| Crystal | Space group | Case | Functional | Remark | Result |
|---|---|---|---|---|---|
| tetragonal RbAtF$_{4}$ | I4/mcm | - | ML-r2SCAN+rVV10 | - | in-plane (ab) electron effective mass 1.16 m₀ |
| BaCaPdGe3 | Fmmm | - | ML-r2SCAN | - | plasma frequency along the direction where it is highest 3.46 eV |
| tetragonal intermetallic TiWGa$_{2}$ | I$\bar{4}$m2 | - | ML-r2SCAN | - | smallest principal plasma frequency 2.67 eV |
| Y7V6Si7BiN2 | P1 | - | ML-r2SCAN | - | density ρ 5.35 g/cm^3 |
| monoclinic scandium silver phosphide (ScAgP$_{10}$) | P2$_{1}$/m | for T = 300 K | ML-r2SCAN | - | median free path ℓ of the phonons that carry heat 7.6 nm |
| Pm$\bar{3}$m NiAl (110) grown on Fm$\bar{3}$m CaS (100), fit 2 | - | - | ML-r2SCAN+rVV10 | - | interface dipole Δ 1.72 eV |
| monoclinic barium beryllium phosphide (Ba$_{2}$Be$_{2}$P$_{3}$) | C2/m | - | ML-r2SCAN+rVV10 | - | ε$_{2}$^inter(2 eV) 3.70 |
| MgTa3Zn2 | R3m | - | ML-r2SCAN | - | D(E$_{F}$) 0.571 per eV per atom |
| rhombohedral yttrium indium oxide (YInO$_{3}$) | R$\bar{3}$ | - | ML-r2SCAN | - | minimum lattice contribution to the thermal conductivity 1.24 W/m-K |
| Fm$\bar{3}$m NiSi$_{2}$ (110) on P6$_{3}$/mmc BaAgSb (10$\bar{1}$0) | - | - | ML-r2SCAN+rVV10 with HSE06 band edges | this method failed a lab check | Φ$_{Bp}$ -0.23 eV |
| tetragonal intermetallic Ti$_{5}$AuZn$_{4}$ | P4/mmm | - | ML-r2SCAN | - | absorption cross section per unit volume of a small sphere in water from 400 to 700 nm 16.7 μm²/μm³ |
| monoclinic Pt$_{5}$H$_{3}$N$_{3}$OS | C2/c | - | ML-r2SCAN+rVV10 shifted to the HSE06 gap | - | long-wavelength Δn 0.40 |